Estimates, from a fitted model

For each compound: ML-estimated modulus of compression [GPa]; ML-estimated atomic volume Ω [Å³]
CdSe0.82S0.18, 55, 27
BiSbSe2S, 39.8, 27
CsInS3, 19.7, 30
EuPd3B0.304Pb0.016, 128, 16.9
HfZn2Sb2, 62, 23
AgAsSe3, 27.0, 24
Cs2Ca3H3IrCl9, 22.0, 26
ZnRuCl6, 13.6, 25